Estimates, from a fitted model

Columns: ML-estimated fundamental gap [eV]; ML-estimated thermal conductivity κ [W/m·K]; ML-estimated average atomic volume [Å³ per atom]
In0.7Al0.3As, 1.07 6.6 26.1
Bi16Br7Cl3O19, 2.77 0.77 19.68
KEuW1.94Te0.06O8, 3.95 3.28 13.52
B0.97Si0.03 (Pnnm), 1.78 37.9 7.64
CaTi2H2Se6, 1.03 1.07 21.8
KAsS2O8, 5.40 1.99 14.09
Rb2TeCdI8, 1.81 0.307 42.7
ZnIn2Se3.4Te0.6, 1.73 1.88 27.8